Mg12Sc15Pt16Au5 (space group P4/mmm, tetragonal) / ML-r²SCAN / estimated band gap: 0.0 eV
Hf6TaRe3Ir7 (space group Fd-3m, cubic) / ML-r²SCAN / estimated band gap: 0.0 eV
SrCa2F6 (space group P42/mnm) / ML-r2SCAN+U / estimated band gap: 7.2 eV
NaTi2N3 (space group Immm, orthorhombic) / ML-r²SCAN / estimated band gap: 0.8 eV